Machine-learning estimates, not calculations

Ga(010) on Ta2O5(111) (B-type pentoxide structure) by surrogate r2SCAN+rVV10 (remark: this method failed a lab check: a work of adhesion's change between two substrates) → interfacial cleavage energy 0.87 J/m^2
Ba(110)–sinoite-structured Si2N2O(110) interface by surrogate r2SCAN+rVV10 (remark: this method failed its lab check) → interfacial cleavage energy 2.29 J/m^2
Fdd2 PtF4(100) on R-3c IrF3(0001) by surrogate r2SCAN+rVV10 → work of separation (WoS) 1.37 J/m^2
TiN(001)–V-terminated cubic perovskite-structured SrVO3(001) interface by surrogate r2SCAN+rVV10 (remark: this method has passed no lab check, and failed one on pairs that react) → interfacial cleavage energy 1.63 J/m^2
orthorhombic PtSi(101)/tetragonal Ga2Te5(101) by surrogate r2SCAN+rVV10 (remark: this method failed a lab check: work of separation) → work of separation (WoS) 1.24 J/m^2
hexagonal V2AlC(10-10)/rhombohedral ZrCl2(0001) by surrogate r2SCAN+rVV10 (remark: this method failed a lab check: work of separation) → work of separation (WoS) 0.16 J/m^2
tetragonal BaTe3(100)/β-BeO2H2(011) by surrogate r2SCAN+rVV10 → work of separation (WoS) 0.65 J/m^2
cubic LuMg(110)/orthorhombic Ta3N5(001) by surrogate r2SCAN+rVV10 (remark: this method failed a lab check: work of separation) → work of separation (WoS) 3.09 J/m^2
cubic HfN(100)/CrB-type NiB(010) by surrogate r2SCAN+rVV10 → work of separation (WoS) 2.5 J/m^2
Fddd TiGe2(010) on P6/mmm CoSn(0001) by surrogate r2SCAN+rVV10 → work of separation (WoS) 3.62 J/m^2
cubic PmPo(100)/cubic KBr(100) by surrogate r2SCAN+rVV10 (remark: this method failed a lab check: work of separation) → work of separation (WoS) 0.57 J/m^2
tetragonal Sr3Ti2O7(001)/tetragonal Cu2ZnGeSe4(001) by surrogate r2SCAN+rVV10 → work of separation (WoS) 0.85 J/m^2